## Y₂W₂O₇ (C2/m, monoclinic)
ML-DFT-HSE06 results
predicted energy gap: 1.19 eV

## NaLi3Mg3Ta6Os2O21 (P-1)
ML-DFT-HSE06 results
predicted energy gap: 1.76 eV

## K₃ThCu₄(PO₄)₈ (P1, triclinic)
ML-DFT-HSE06 results
predicted energy gap: 1.23 eV

## ordered RbMg₀.₅Cd₀.₅As₀.₅P₀.₅ (Pm, monoclinic)
ML-GW (G0W0 from HSE06) results
predicted energy gap: 1.75 eV

## C₃H₅N₂O₄PZn (P2₁/c, monoclinic)
ML-DFT-HSE06 results
predicted energy gap: 6.12 eV

## Sr₂MgCl₆ (P4₂/mnm, tetragonal)
ML-DFT-HSE06 results
predicted energy gap: 6.50 eV

## CaNb₃In₂Bi₂ (Cm, monoclinic)
ML-DFT-HSE06 results
predicted energy gap: 0.00 eV

## EuScGe₂O₇ (C2, monoclinic)
ML-DFT-HSE06 results
predicted energy gap: 3.68 eV

## CaLaMgSbO6 (Pc)
ML-evGW0 results
predicted energy gap: 6.80 eV

## AgZr₃Te₆ (P4̄m2, tetragonal)
ML-DFT-HSE06 results
predicted energy gap: 0.00 eV

## SiAg₂SbAs (P3m1, trigonal)
ML-DFT-HSE06 results
predicted energy gap: 0.00 eV

## BaSrTi4Pb3O13 (P-1)
ML-DFT-HSE06 results
predicted energy gap: 3.29 eV

## C13H11N3O5 (P21)
ML-DFT-HSE06 results
predicted energy gap: 2.95 eV

## ZnGaSbS (R3m, rhombohedral)
ML-GW (G0W0 from r²SCAN) results
predicted energy gap: 0.94 eV

## FrInI₄ (P2₁/c, monoclinic)
ML-DFT-HSE06 results
predicted energy gap: 3.30 eV

## C₅H₄BrNO (Pna2₁, orthorhombic)
ML-DFT-HSE06 results
predicted energy gap: 4.15 eV

## SbTe2Mo2W2SeS4 (P-43m)
ML-DFT-HSE06 results
predicted energy gap: 0.31 eV

## ordered HgTe₀.₅Se₀.₅ (P2/m, monoclinic)
ML-DFT-HSE06 results
predicted energy gap: 0.04 eV

## SrMnGe₂S₆ (C2/c, monoclinic)
ML-G0W0 with spin-orbit coupling results
predicted energy gap: 2.67 eV

## KReF6 (C2/m)
ML-DFT-HSE06 results
predicted energy gap: 1.95 eV

## Tl₂Nb₄O₁₁ (R3̄c, rhombohedral)
ML-DFT-HSE06 results
predicted energy gap: 2.88 eV

## K₂CdSnO₄ (I4̄, tetragonal)
ML-DFT-HSE06 results
predicted energy gap: 3.14 eV

## MgGa₃P₃Te (R3m, rhombohedral)
ML-DFT-HSE06 results
predicted energy gap: 1.46 eV

## Cd₂GeS₃ (P3̄m1, trigonal)
ML-HSE06+D3 results
predicted energy gap: 1.09 eV